MgTe/Cd0.6875Mg0.3125Te on MgTe(001) / ML-HSE06 with spin–orbit coupling (remark: this method failed a lab check) / band offset CBM(Cd0.6875Mg0.3125Te) − CBM(MgTe): -0.77 eV
CdS0.9375Se0.0625/AlAs on InP(110) / ML-HSE06 with spin–orbit coupling (remark: this method failed a lab check) / band offset CBM(AlAs) − CBM(CdS0.9375Se0.0625): 0.88 eV
InxGa1−xAs (x = 0.125)/GaAs1−xSbx (x = 0.625) heterojunction, strained to GaAs (110) / ML-HSE06 with spin–orbit coupling (remark: this method failed a lab check) / band offset CBM(GaAs0.375Sb0.625) − CBM(In0.125Ga0.875As): 0.15 eV
InxGa1−xAs (x = 0.375)/AlAs heterojunction, strained to GaAs (001) / ML-HSE06 with spin–orbit coupling (remark: this method failed a lab check) / band offset CBM(AlAs) − CBM(In0.375Ga0.625As): 0.44 eV
GaAs/InxGa1−xAs (x = 0.875) heterojunction, strained to AlAs0.75Sb0.25 (001) / ML-HSE06 with spin–orbit coupling (remark: this method failed a lab check) / band offset CBM(In0.875Ga0.125As) − CBM(GaAs): -0.47 eV
AlxGa1−xSb (x = 0.3125)/AlAs1−xSbx (x = 0.8125) heterojunction, strained to GaSb (001) / ML-HSE06 with spin–orbit coupling (remark: this method failed a lab check) / band offset CBM(AlAs0.1875Sb0.8125) − CBM(Al0.3125Ga0.6875Sb): 0.08 eV
ZnO/AlxGa1−xN (x = 0.875) heterojunction, strained to GaN (0001) / ML-HSE06 with spin–orbit coupling (remark: this method failed a lab check) / band offset CBM(Al0.875Ga0.125N) − CBM(ZnO): 1.50 eV
InAs/GaAs heterojunction, strained to AlSb (001) / ML-HSE06 with spin–orbit coupling (remark: this method failed a lab check) / band offset CBM(GaAs) − CBM(InAs): 0.15 eV
GaSb/InxAl1−xP (x = 0.375) heterojunction, strained to Al0.9375Ga0.0625As0.4375Sb0.5625 (001) / ML-HSE06 with spin–orbit coupling (remark: this method failed a lab check) / band offset CBM(In0.375Al0.625P) − CBM(GaSb): -0.33 eV
InAs1−xPx (x = 0.5)/In0.25Ga0.75P0.125Sb0.875 heterojunction, strained to InAs (001) / ML-HSE06 with spin–orbit coupling (remark: this method failed a lab check) / band offset CBM(In0.25Ga0.75P0.125Sb0.875) − CBM(InAs0.5P0.5): 0.49 eV
InAs0.25P0.75/AlP0.3125Sb0.6875 on In0.375Al0.625Sb(001) / ML-HSE06 with spin–orbit coupling (remark: this method failed a lab check) / band offset CBM(AlP0.3125Sb0.6875) − CBM(InAs0.25P0.75): 0.62 eV
In0.3125Al0.375Ga0.3125As0.4375P0.5625/GaAs heterojunction, strained to MgS0.8125Se0.1875 (110) / ML-HSE06 with spin–orbit coupling (remark: this method failed a lab check) / band offset CBM(GaAs) − CBM(In0.3125Al0.375Ga0.3125As0.4375P0.5625): -0.34 eV
AlSb/MgS0.4375Se0.0625Te0.5 heterojunction, strained to GaSb (001) / ML-HSE06 with spin–orbit coupling (remark: this method failed a lab check) / band offset CBM(MgS0.4375Se0.0625Te0.5) − CBM(AlSb): -0.09 eV
In0.625Al0.375As0.6875Sb0.3125/In0.625Ga0.375Sb on In0.25Al0.75As(001) / ML-HSE06 with spin–orbit coupling (remark: this method failed a lab check) / band offset CBM(In0.625Ga0.375Sb) − CBM(In0.625Al0.375As0.6875Sb0.3125): -0.06 eV
In0.25Ga0.75As0.6875Sb0.3125/AlxGa1−xAs (x = 0.25) heterojunction, strained to InP (001) / ML-HSE06 with spin–orbit coupling (remark: this method failed a lab check) / band offset CBM(Al0.25Ga0.75As) − CBM(In0.25Ga0.75As0.6875Sb0.3125): 0.22 eV
In0.875Ga0.125As/InAs0.5P0.5 on In0.625Al0.375Sb(001) / ML-HSE06 with spin–orbit coupling (remark: this method failed a lab check) / band offset CBM(InAs0.5P0.5) − CBM(In0.875Ga0.125As): 0.26 eV